Task: estimate the ML-r2SCAN+rVV10 result for amorphous Ta–Al–Zr–O–N (23.4 at.% Ta, 6.6 at.% Al, 3 at.% Zr, 52.3 at.% O and 14.7 at.% N) (remark: a learned potential made the glass).
Answer: density (d) 7.41 g/cm^3

Task: estimate the ML-r2SCAN+rVV10 result for amorphous Si–Mg–B–O–N (27.1 at.% Si, 10.4 at.% Mg, 2.4 at.% B, 43.9 at.% O and 16.2 at.% N) (remark: a learned potential made the glass).
Answer: density (d) 2.67 g/cm^3

Task: estimate the ML-r2SCAN+rVV10 result for amorphous Zr45Al40Sn15 oxide (remark: a learned potential made the glass).
Answer: density (d) 4.91 g/cm^3

Task: estimate the ML-r2SCAN+rVV10 result for amorphous Ge69Si15Hf8Al8 oxide (remark: a learned potential made the glass).
Answer: density (d) 3.79 g/cm^3

Q: What does ML-r2SCAN+rVV10 give for amorphous Si–B–Zr–O (20.2 at.% Si, 12.8 at.% B, 2.5 at.% Zr and 64.5 at.% O) (remark: a learned potential made the glass)?
A: The density (d) is 2.28 g/cm^3.

Task: estimate the ML-r2SCAN+rVV10 result for amorphous Zr–Sr–O–N (31.3 at.% Zr, 5.5 at.% Sr, 53 at.% O and 10.1 at.% N) (remark: a learned potential made the glass).
Answer: density (d) 5.29 g/cm^3

Task: estimate the ML-r2SCAN+rVV10 result for amorphous Nb–Y–Ti–Si–O (15.7 at.% Nb, 8 at.% Y, 6.1 at.% Ti, 2.2 at.% Si and 67.9 at.% O) (remark: a learned potential made the glass).
Answer: density (d) 4.56 g/cm^3

Task: estimate the ML-r2SCAN result for amorphous FeSc (atomic ratio Fe:Sc = 85:15) (remark: a learned potential made the glass).
Answer: density (d) 6.66 g/cm^3

Q: What does ML-r2SCAN+rVV10 give for amorphous Hf58Sb42 oxide (remark: a learned potential made the glass)?
A: The density (d) is 7.68 g/cm^3.

Q: What does ML-r2SCAN+rVV10 give for amorphous Hf91Lu9 oxynitride with 56% N (remark: a learned potential made the glass)?
A: The density (d) is 10.14 g/cm^3.

Task: estimate the ML-r2SCAN+rVV10 result for amorphous ZrAsTeSe (atomic ratio Zr:As:Te:Se = 20:25:36:19) (remark: a learned potential made the glass).
Answer: density (d) 5.22 g/cm^3

Q: What does ML-r2SCAN+rVV10 give for amorphous B43Ga33Si24 oxide (remark: a learned potential made the glass)?
A: The density (d) is 2.89 g/cm^3.

Q: What does ML-r2SCAN+rVV10 give for amorphous Ta–Mg–O (23.2 at.% Ta, 9.5 at.% Mg and 67.4 at.% O) (remark: a learned potential made the glass)?
A: The density (d) is 7.02 g/cm^3.

Q: What does ML-r2SCAN+rVV10 give for amorphous Fe41Ti39Al12Zr8 oxide (remark: a learned potential made the glass)?
A: The density (d) is 4.45 g/cm^3.

Task: estimate the ML-r2SCAN+rVV10 result for amorphous Ge11Te45Sb44 (remark: a learned potential made the glass).
Answer: density (d) 5.85 g/cm^3

Task: estimate the ML-r2SCAN+rVV10 result for amorphous Al42Si27P17B14 oxide (remark: a learned potential made the glass).
Answer: density (d) 2.42 g/cm^3